Surrogate-model predictions

ML-r2SCAN+rVV10 gives α-cristobalite-type SiO2 (111) with an Al (111) overlayer (remark: this method failed a lab check: a work of adhesion's change between two substrates) a work of separation of 0.82 J m-2.
ML-r2SCAN+rVV10 gives a film of ε-GaSe (0001) on FeSi (100) a work of separation of 0.83 J m-2.
ML-r2SCAN+rVV10 predicts that Pm-3m TiIr3(110) on R-3m Bi2Te2Se(0001) (remark: this method failed a lab check: work of separation) has a work of separation of 2.07 J m-2.
ML-r2SCAN+rVV10 predicts that a film of ScNiBi (110) on PbSe (110) has a work of separation of 1.8 J m-2.
ML-r2SCAN+rVV10 predicts that YSi (111) with a V (110) overlayer (remark: this method has passed no lab check, and failed one on pairs that react) has a work of separation of 3.02 J m-2.
ML-r2SCAN+rVV10 gives a film of TiN (100) on CuPN2 (101) (remark: this method failed a lab check: work of separation) a work of separation of 2.07 J m-2.
ML-r2SCAN+rVV10 gives a film of DyH2 (111) on Pt2Si (100) a work of separation of 2.65 J m-2.
ML-r2SCAN+rVV10 gives a film of β-Co (100) on ZrTe (10-10) a work of separation of 1.43 J m-2.
ML-r2SCAN+rVV10 predicts that Fm-3m ZrC(100) on P42/mnm SnO2(110) (remark: this method failed a lab check: work of separation) has a work of separation of 1.46 J m-2.
ML-r2SCAN+rVV10 predicts that a film of Y2C3 (100) on PdSe2 (001) (remark: this method failed a lab check: work of separation) has a work of separation of 2.22 J m-2.
ML-r2SCAN+rVV10 predicts that a film of TiRu (100) on t-HfO2 (101) (remark: this method failed a lab check: work of separation) has a work of separation of 2.7 J m-2.
ML-r2SCAN+rVV10 gives a film of Pd7Se2 (10-1) on ScSe (100) a work of separation of 2.27 J m-2.